According to ML-r2SCAN+rVV10, Cs$_{2}$CuF [Cm] has a rigidity modulus of 5.2 GPa.
According to ML-r2SCAN, Cr6Mn7 [R-3m] has a rigidity modulus of 78 GPa.